Output of a DFT surrogate for known or invented materials (not simulated directly):

We ran ML-r2SCAN with HSE06 band edges on S at the F position in NdAlF6 (space group R-3) (remark: further charges may be stable; 4f levels left out) and found that its (1-/0) acceptor level above the valence band is 5.59 eV.